Values estimated by a neural network for known or invented materials (not first-principles results)

A single Cr ↔ Rh site swap in orthorhombic Rh₁₅Cr (#44) (charge: 0) was studied in ML-r²SCAN, where its E_f (close antisite pair) equals -0.04 eV.
Within ML-r2SCAN+rVV10, orthorhombic K₃PS₄ (#62) (absolute temperature 300 K) is found to have an isotopically pure κph of 0.54 W/m·K.
Within ML-r²SCAN, hexagonal GeSb₂ (#181) is found to have a formation energy of 0.14 eV per atom.
the rhombohedral NaAlO₂ (0001) surface (#166) (from the bulk band edges) was studied in ML-r²SCAN, where its VBM depth below vacuum equals 2.61 eV.
orthorhombic TlGaO₃ (#62) was studied in ML-r²SCAN, where its modulus of rigidity (G) equals 74 GPa.
Sc on Hf's site in HfSe2O8 (C2/c) (in the growth that favours it most) was studied in ML-r2SCAN with HSE06 band edges (remark: further charges may be stable), where its midgap formation energy equals 0.88 eV.
Within ML-r2SCAN with HSE06 band edges, the ZnTe(001)–NbC interface (remark: this method failed a lab check) is found to have a barrier height ΦBn of 1.13 eV.
Within ML-r²SCAN, the monoclinic C₈H₈Br₂O (102) surface (#14) (from the bulk band edges) is found to have a VBM depth below vacuum of 5.84 eV.
rhombohedral Rb₃Tl₃CaBr₈ (#166) was studied in ML-r2SCAN+rVV10, where its hole effective mass equals 2.54 m_e.
Sc5P3C (P63/mcm) was studied in ML-r²SCAN, where its bare plasma frequency ωpl equals 2.24 eV.
Within ML-r2SCAN+rVV10, Sn(101)/1L PbI₂ is found to have a rigid work of separation of 0.22 J/m2.
amorphous Ge18Si13Te69 was studied in ML-r2SCAN with HSE06's shift (remark: a learned potential made the glass; this method failed a lab check), where its predicted Tauc band gap equals 0.69 eV.
Within ML-r²SCAN, hexagonal Tl₃NbO₄ (#173) is found to have a hole effective mass of 1.58 m_e.
non-crystalline zinc germanium tungsten tin oxide (Ge/(Zn+Ge+W+Sn) = 0.25, W/(Zn+Ge+W+Sn) = 0.16, Sn/(Zn+Ge+W+Sn) = 0.05) was studied in ML-r2SCAN+rVV10 (remark: a learned potential made the glass), where its gravimetric density equals 5.61 g/cm³.
non-crystalline SiAlBaON (21.9 at.% Si, 16.5 at.% Al, 2.9 at.% Ba, 32.8 at.% O and 25.8 at.% N) was studied in ML-r2SCAN with HSE06's shift (remark: a learned potential made the glass; this method failed a lab check), where its predicted Tauc band gap equals 5.02 eV.
Within ML-GW (G0W0@r2SCAN), tetragonal Al₂Te₅ (#87) is found to have a predicted band gap of 2.04 eV.